CaCu4As2 (R-3m) by ML-r²SCAN -> cohesive energy 3.72 eV/atom